| formula | symmetry | system | theory | remark | result |
|---|---|---|---|---|---|
| Ba2AcZr3AsO8 | Pmma | H in an interstitial position | an ML model of the study of a defect (r2SCAN, against HSE06's band edges) | further charges may be stable | ΔEf of the defect at midgap under optimal growth conditions for its formation 1.08 eV |
| ScP/4H-SiC (000-1) interface | - | - | ML-r2SCAN with HSE06 band edges | this method failed a lab check | electron Schottky barrier 2.12 eV |
| β-(AlxIn1−x)2O3 (x = 0.75)/β-AlInxGa1−xO3 (x = 0.5) heterostructure on a (−201) β-Al0.5Ga1.5O3 substrate | - | - | an ML model of a dielectric-dependent hybrid+SOC | this method failed a lab check | conduction-band offset (β-AlIn0.5Ga0.5O3 minus β-Al1.5In0.5O3) -0.73 eV |
| Nb2SiTe4 | P2_1/c | F dopant on a Te site | ML-HSE06 | further charges may be stable | (+1/0) donor level above the valence band 0.09 eV |